Output of a DFT surrogate for known or invented materials.

Calculations on LaY3NiTe4 [R3m, no. 160] with ML-DFT (PBEsol) yield a phonon-limited resistivity at 300 K of 88 μΩ cm.

With ML-r2SCAN meta-GGA, we obtain for ScGaGe [Cmcm, no. 63] a phonon-limited resistivity at 300 K of 21.4 μΩ cm.